Machine-learning estimates, not calculations

1. RuAl (110) (Pm-3m)/Sr (0001) (P6_3/mmc) interface: ML-r²SCAN+rVV10 ideal work of separation (W_sep) 2.21 J/m2
2. MoP (10-10) (P-6m2)/ZrS2 (0001) (P-3m1) interface: ML-r²SCAN+rVV10 (remark: this method failed a lab check: work of separation) ideal work of separation (W_sep) 0.44 J/m2
3. C2/m Ni3Sn4(20-1) on P2/c YTaO4(001): ML-r²SCAN+rVV10 (remark: this method failed a lab check: work of separation) ideal work of separation (W_sep) 0.66 J/m2
4. NbIr (100) (P4/mmm)/Tm (10-11) (P6_3/mmc) interface: ML-r²SCAN+rVV10 ideal work of separation (W_sep) 4.37 J/m2